Surrogate-model predictions

| formula | symmetry | system | theory | remark | result |
|---|---|---|---|---|---|
| gallium arsenide (GaAs) | - | diffusion of interstitial Pd, neutral charge state | surrogate DFT (r2SCAN) | - | migration barrier 0.38 eV |
| tetragonal strontium titanate | I4/mcm, no. 140 | nearest-neighbor V_Sr–Sb_Sr pair | surrogate hybrid DFT (HSE06) | shallow levels aren't counted | (1-/1+) thermodynamic transition level above the valence band edge 1.95 eV |
| monoclinic zirconia | P2_1/c, no. 14 | vanadium interstitial defect paired with an In-on-Zr substitution | estimated hybrid DFT (HSE06) | - | association energy (positive = bound) for (In_Zr-vanadium_i)[0] formed from In_Zr[1-] + vanadium_i[1+] 0.52 eV |
| bixbyite indium oxide | Ia-3, no. 206 | nearest-neighbor C_O–Ag_In pair | surrogate hybrid DFT (HSE06) | - | association energy (positive = bound) for (Ag_In-C_O)[2+] formed from Ag_In[2-] + C_O[4+] 3.8 eV |